Estimated by a model fitted to DFT

With ML-predicted HSE06, we obtain for W on Hf's site next to interstitial Cu in monoclinic HfO2 (space group P21/c) a pair binding energy at total charge 0 of 0.87 eV.

With ML-HSE06, we obtain for Ti on O's site next to interstitial Cu in rutile TiO2 an association energy for Ti_O(+6) + Cu_i(+2) → Ti_O–Cu_i(+8) of -0.44 eV.